Learned estimates of DFT results for materials that may not exist (not calculations)

[ML-HSE] AgH₁₅C₁₅N₂O₈ (space group P2₁/c): predicted Eg = 3.13 eV
[ML-HSE] VNpSrO₆ (space group P312): predicted Eg = 2.39 eV
[ML-DD-RSH-CAM with spin-orbit coupling] Cd₆Tl₆BaO₁₁ (space group P1): predicted Eg = 2.01 eV
[ML-HSEsol] Zr₈Ra₃BaO₂₀ (space group P2₁/c): predicted Eg = 5.17 eV
[ML-HSE] NaLuF4 (space group P42/mcm): predicted Eg = 8.87 eV
[ML-GW (G0W0 from r2SCAN)] HfSr₆Se₈ (space group Fm-3m): predicted Eg = 3.78 eV
[ML-HSE] HgHo₂O₄ (space group C2/m) (remark: 4f levels left out): predicted Eg = 3.72 eV
[ML-GW (G0W0 from r2SCAN)] Ca2RuCl6 (space group C2/m): predicted Eg = 4.01 eV
[ML-HSE] InScAg₂O₄ (space group P-3m1): predicted Eg = 2.24 eV
[ML-HSE] MoSn₂O₆ (space group P4₂/mnm): predicted Eg = 1.68 eV
[ML-HSE] Ni₃Cr₂PuP₆O₂₄ (space group R3): predicted Eg = 1.36 eV
[ML-HSE] V₅Sr₃O₁₂ (space group C2/m): predicted Eg = 1.59 eV
[ML-HSE] Be4HgSe5 (space group R3m): predicted Eg = 1.97 eV
[ML-HSE] TlCrRuF6 (space group P-1): predicted Eg = 2.60 eV
[ML-HSE] PtCoTe₃ (space group P-4m2): predicted Eg = 0.00 eV
[ML-HSE] IrScO₄ (space group P2₁/c): predicted Eg = 1.05 eV